A fitted model's guesses for materials that may not exist:

melt-quenched amorphous germanium-arsenic-tellurium (46 at.% Ge, 20 at.% As and 34 at.% Te) | ML-r2SCAN+rVV10 (remark: a learned potential made the glass) | formation energy: 0.09 eV/atom
ZrGe/AlGaN₂ (0001̄) | ML-r2SCAN with HSE06 band edges (remark: this method failed a lab check) | electron barrier: 1.54 eV